The (221) face of cubic V6AuGa (space group Pm-3, no. 200) was studied in ML-r²SCAN, where its E_vac − EF equals 4.02 eV.
Within ML-DD-RSH-CAM, Ti replacing Nb (Ti_{Nb}) in tetragonal KNaLaNbO5 (space group P4/nmm, no. 129) (remark: further charges may be stable) is found to have a charge-state transition level (0/-) referenced to the VBM of 2.60 eV.
Within ML-r2SCAN+rVV10 with HSE06 band edges, SiC(110) (F-43m) covered by rhombohedral Sb2Te3(0001) is found to have a ΔEv (film relative to the substrate) of 1.33 eV.
a-Si-B-P-O (cation ratio Si:B:P = 67:25:8) was studied in ML-r2SCAN+rVV10 (remark: a learned potential made the glass), where its density equals 2.15 g/cm3.
Within ML-r2SCAN+U, cubic Ca2MgMoO6 (space group Fm-3m, no. 225) is found to have a predicted band gap of 2.52 eV.
Within ML-RPBE, the (100) face of tetragonal Fe3Co (space group P4/mmm, no. 123) is found to have a RPBE adsorption energy of S of -2.28 eV.
Within ML-r²SCAN, Na2BiScTe4 (space group P-3m1) is found to have an isotopically pure average lattice thermal conductivity at 300 K (r2SCAN, BTE) of 1.38 W/mK.
monoclinic Ti5MnO12 (space group C2/m, no. 12) was studied in ML-HSE, where its predicted band gap equals 3.05 eV.